ML-r2SCAN+rVV10 with HSE06 band edges predicts that Tm on the Sc site (Tm$_\text{Sc}$) in rhombohedral YScS$_{3}$ (R3c) (remark: further charges may be stable; 4f levels left out) has a (−/0) level relative to the valence band maximum of 3.21 eV.

ML-r2SCAN+rVV10 predicts that triclinic Hg$_{2}$SnF$_{6}$ (P$\bar{1}$) has a bulk elastic modulus of 45.1 GPa.

ML-r2SCAN+rVV10 predicts that Pt (110)/TiC (100) (remark: this method failed a lab check) has an interface separation energy of 3.54 J/m2.

ML-r2SCAN gives tetragonal CaCo$_{2}$C$_{2}$ (I4/mmm) an estimated bandgap energy of 0.00 eV.